Estimates, from a fitted model

Table. ML-estimated enthalpy of formation from the elements [eV/atom].
Cd2N6: 0.53
AsF3: -2.19
Cs$_{12}$Ca$_{2}$TiSb$_{6}$O$_{19}$: -2.00
N$_{4}$Cl$_{2}$O$_{15}$: -0.13
K$_{4}$MgNb$_{2}$F$_{16}$: -3.35
Cs$_{2}$AgDyCl$_{6}$ (space group Fm-3m, No. 225): -2.18
Tb$_{2}$TeSe$_{2}$ (space group P-3m1, No. 164): -1.97
Al$_{4}$InS$_{2}$ (space group Cmcm, No. 63): -0.52
Rh3Sb14: -0.23
Mg$_{3}$Ga$_{2}$(SiO$_{4}$)$_{3}$: -2.97
NaH$_{2}$ClO: -1.46
Cs$_{4}$OF$_{2}$: -2.13
Tb$_{2}$Au$_{5}$Cl$_{21}$: -0.97
NdGaH6 (space group R-3m): -0.23
Rb$_{6}$Ti$_{3}$BrCl$_{21}$: -1.92
KSmGeTe$_{2}$O$_{8}$: -2.02
MoSeO5: -1.46
Ca$_{2}$O$_{5}$Yb$_{2}$ (space group Pna2$_{1}$, No. 33): -3.56
BaTa$_{2}$N$_{4}$ (space group Cmcm, No. 63): -1.25
RbY$_{2}$I$_{7}$: -1.63
Dy$_{2}$Se$_{3}$: -2.10
Br12Cl2Pd3Rb4: -1.10
YBrO$_{4}$: -1.52
CaH4Br2O2: -1.52